Surrogate-model predictions

| crystal | space group | case | theory | remark | transition level above valence band (+1/-1) [eV] |
|---|---|---|---|---|---|
| zinc-blende InP | F-43m | N on P's site next to a vacancy of P | ML-predicted HSE06 | shallow levels aren't counted | 1.07 |